Surrogate-model predictions

Q: What does ML-estimated HSE06 give for a pair made of In-site Lu and O-site N in bixbyite In2O3?
A: The binding energy of the complex (positive = bound) for (Lu_In-N_O)^{0} formed from Lu_In^{0} + N_O^{0} is -0.2 eV.

Q: What does ML-HSE06 give for Mg on Ge's site next to Nb on Ge's site in alpha-quartz GeO2 [P3121]?
A: The binding energy of the complex (positive = bound) for neutral pair from neutral constituents is 3.55 eV.

Q: What does ML-estimated HSE06 give for a pair made of Hf-site Ca and an interstitial Na atom in monoclinic HfO2?
A: The binding energy of the complex (positive = bound) for (Ca_Hf-Na_i)^{+1} formed from Ca_Hf^{0} + Na_i^{+1} is 0.25 eV.

Task: estimate the estimated HSE06 result for a pair made of Ga-site C and Ga-site Sn in β-Ga2O3.
Answer: binding energy of the complex (positive = bound) for Fermi level at the host's own trapped hole's level -0.31 eV

Q: What does ML-predicted HSE06 give for a pair made of a Ga vacancy and an interstitial Cl atom in hexagonal GaN?
A: The binding energy of the complex (positive = bound) for (V_Ga-Cl_i)^{-2} formed from V_Ga^{-3} + Cl_i^{+1} is 4.17 eV.

Task: estimate the ML-estimated HSE06 result for Fe_i diffusion in InGaZnO4 [P2/m] (ordered crystalline, neutral charge state).
Answer: migration barrier 0.54 eV

Q: What does ML-HSE06 give for As on N's site next to Ni on Al's site in wurtzite AlN [P63mc] (remark: shallow levels aren't counted)?
A: The E(-2/-1) - E_VBM is 4.83 eV.

Q: What does estimated HSE06 give for F on As's site next to interstitial O in zinc-blende GaAs [F-43m]?
A: The binding energy of the complex (positive = bound) for neutral pair from neutral constituents is 0.98 eV.